Machine-learning estimates for real and hypothetical materials

## SrCrTeO$_6$(10$\bar{1}$2) surface (space group P$\bar{3}$1c, trigonal)
ML-r2SCAN meta-GGA results
ionization potential (IP): 5.56 eV